ML-HSE06 with spin–orbit coupling gives the interface of GaAs with Si0.875Ge0.125 on a (001) Ge substrate (remark: this method failed a lab check) a hole barrier from the first layer into the second of 0.00 eV.
ML-HSE06 with spin–orbit coupling gives AlAs0.25Sb0.75/Ga0.875Al0.125As0.5625P0.4375 on GaSb(110) (remark: this method failed a lab check) a hole barrier from the first layer into the second of -0.07 eV.
ML-HSE06 with spin–orbit coupling predicts that the interface of In0.125Ga0.875P with In0.4375Al0.5625As0.375P0.625 on a (001) GaP substrate (remark: this method failed a lab check) has a hole barrier from the first layer into the second of -0.10 eV.
ML-HSE06 with spin–orbit coupling gives Al0.75Ga0.25As/Al0.0625Ga0.9375As on Al0.875Ga0.125As(001) (remark: this method failed a lab check) a hole barrier from the first layer into the second of -0.41 eV.